rhombohedral MnPtF₆ (#148), at 300 K / ML-r2SCAN+U / coherence contribution to lattice thermal conductivity in percent 4.8